Rough figures, taken from calculations and perturbed at random.

The short answer is that the approximate r2SCAN+rVV10 with HSE06 band edges Ec − EF at the interface for the cubic NiMnSb(100)/cubic PbS(100) contact (remark: this method failed a lab check: a barrier's change between two metals on one substrate) is -0.5 eV.
Here the Ec − EF at the interface for a ZrB₂/SiGe(110) Schottky contact (remark: this method failed its lab check) is given by approximate r2SCAN with HSE06 band edges as about 0.67 eV.
Here the Ec − EF at the interface for Fm-3m LaTe(100) on Fm-3m GeTe(100) (remark: this method failed a lab check: a barrier's change between two metals on one substrate) is given by approximate r2SCAN+rVV10 with HSE06 band edges as -0.69 eV.
Our approximate r2SCAN+rVV10 with HSE06 band edges estimate of the Ec − EF at the interface for the cubic HoAs(100)/orthorhombic RuGa₂(010) contact (remark: this method failed a lab check: a barrier's change between two metals on one substrate; 4f levels left out) is 1.2 eV.
What does approximate r2SCAN with HSE06 band edges give for the Ec − EF at the interface of a TaSi₂/Si(001) Schottky contact, with As segregation (remark: this method failed its lab check)? 0.21 eV.
As for the cubic Ni(100)/orthorhombic ZrO₂(100) contact (remark: this method failed a lab check: a barrier's change between two metals on one substrate), the Ec − EF at the interface with approximate r2SCAN+rVV10 with HSE06 band edges comes out at 1.45 eV.
The approximate r2SCAN+rVV10 with HSE06 band edges prediction for the Ec − EF at the interface of the tetragonal Mo₂N(001)/cubic MgTe₂(100) contact (remark: this method failed a lab check: a barrier's change between two metals on one substrate) is about 0.37 eV.
With exchange and correlation described by approximate r2SCAN+rVV10 with HSE06 band edges, the Ec − EF at the interface for the orthorhombic Ag₃Sn(001)/trigonal Sm₂O₂Se(011̄1) contact (remark: this method failed a lab check: a barrier's change between two metals on one substrate; 4f levels left out) is 1.60 eV.
Approximate r2SCAN with HSE06 band edges predicts the Ec − EF at the interface for NiZn on Si(111) (remark: this method failed its lab check) to be about 0.72 eV.
According to approximate r2SCAN+rVV10 with HSE06 band edges, the Ec − EF at the interface for P-31m Ta2N(0001) on R-3m TlBiTe2(0001) (remark: this method failed a lab check: a barrier's change between two metals on one substrate) equals about -0.48 eV.
Note on a Bi/c-BN(110) Schottky contact (remark: this method failed its lab check): Ec − EF at the interface with approximate r2SCAN with HSE06 band edges is about 1.91 eV.
The table lists the approximate r2SCAN with HSE06 band edges Ec − EF at the interface for a Sn/6H-SiC(0001̄) Schottky contact (remark: this method failed its lab check) as about 1.61 eV.
With the approximate r2SCAN with HSE06 band edges functional, the Ec − EF at the interface for a Zr₅Si₃/AlGaSb₂(110) Schottky contact (remark: this method failed a lab check: a barrier's change between two contacts on one III–V crystal; this method failed a lab check: a barrier's change between two nitrides or other such compounds on Si or Ge) works out to 0.18 eV.
What does approximate r2SCAN with HSE06 band edges give for the Ec − EF at the interface of a Cu₃Se₂/ZnTe(001) Schottky contact (remark: this method failed its lab check)? 2.08 eV.
Turning to an YRh/Si(111) Schottky contact (remark: this method failed its lab check), the approximate r2SCAN with HSE06 band edges Ec − EF at the interface amounts to 0.51 eV.
If approximate r2SCAN with HSE06 band edges is used for Mo3Ge on Ge(111), the resulting Ec − EF at the interface is 0.8 eV.
For the monoclinic NbSe₃(001)/rhombohedral BaTiO₃(112̄0) contact (remark: this method failed a lab check: a barrier's change between two metals on one substrate), the approximate r2SCAN+rVV10 with HSE06 band edges Ec − EF at the interface is about 0.4 eV.
